{"formula": "orthorhombic AlNi4Y", "sg": "Cmmm", "xc": "ML-r²SCAN", "shear modulus [GPa]": 75}
{"formula": "TiAl(110) (P4/mmm) deposited on Bi2Te3(0001) (R-3m)", "xc": "ML-r²SCAN+rVV10", "remark": "this method failed a lab check", "work of separation [J/m²]": 1.25}
{"formula": "trigonal Rb2GePd3O6", "sg": "P-3m1", "case": "at 300 kelvin", "xc": "ML-r²SCAN", "isotopically pure lattice thermal conductivity [W/(m K)]": 5.7}
{"formula": "Ga21Ge29Te50 glass", "xc": "ML-r²SCAN+D3", "remark": "a learned potential made the glass", "formation energy [eV/atom]": -0.09}